| crystal | symmetry | method | elastic anisotropy index Aᵁ |
|---|---|---|---|
| Ba2TaN3 | Cmcm | ML-r²SCAN+rVV10 | 1.44 |